Neither calculated nor measured, every value below is a machine-learned model's estimate of what the named method would find. Some random noise has been added.

Using estimated r2SCAN, we find that the interface segregation energy (lowest-energy interface site minus semiconductor bulk site) for B on a host lattice site at the Au/Si(001) interface (remark: an idealized interface) is -0.4 eV.
Note that the estimated r2SCAN interface segregation energy for an interface between Ti (hcp) and Ge(110) containing the W_i defect (remark: an idealized interface) is -3.04 eV.
For the separation energy per unit area (after relaxation, impurity kept on the side that minimizes the energy) for an interface holding 3.3 atoms of F per square nanometre between Pd(111) and corundum-type In2O3(11-20) (remark: this method failed a lab check: a work of adhesion's change between two substrates), the estimated r2SCAN+rVV10 value is about 1.62 J/m2.
Our estimated r2SCAN estimate of the work of separation for Cr(110) on Y2O3(110) (bixbyite structure) with S at 0.83 monolayer coverage between them (remark: not checked against measurements) is 0.5 J/m2.
Result for the S-on-O substitution in the first coordination shell of the Sc monovacancy in Sc2O3, estimated HSE06 level, binding energy (separated minus paired, all defects neutral): 3.2 eV.
For the segregation energy (final minus initial energy as the dopant leaves the semiconductor interior for the best interface site) for Mg occupying one Si site in the interfacial region of TaAl3 (relaxed from COD 4312726)/Si(001) (remark: an idealized interface), the estimated r2SCAN value is about -1.2 eV.
Estimated HSE06 | bulk 2H-WSe2 containing Br substituting for Se and substitutional Ta on the W site as nearest neighbours | binding energy (energy released when two neutral defects form a neutral pair) | 1.6 eV
The table lists the estimated HSE06 defect-defect binding energy for the B_i defect and a vacancy on the O sublattice side by side in bixbyite Y2O3 (remark: all defects neutral) as about 2.2 eV.
